Estimated by a model fitted to DFT

[ML-predicted r²SCAN+rVV10] Bi2Ru2O7(110) grown on TiAl(101): ideal work of separation (W_sep) = 4.4 J/m²
[ML-predicted r²SCAN+rVV10] Ni2Si(001) grown on SrTl(111): ideal work of separation (W_sep) = 2.3 J/m²
[ML-predicted r²SCAN+rVV10] MoGe2(001) grown on Zn2V2O7(021) (remark: this method failed a lab check: work of separation): ideal work of separation (W_sep) = 1.8 J/m²
[ML-predicted r²SCAN+rVV10] Cu(111) grown on Ca2SnO4(010) (remark: this method failed a lab check: work of separation): ideal work of separation (W_sep) = 1.4 J/m²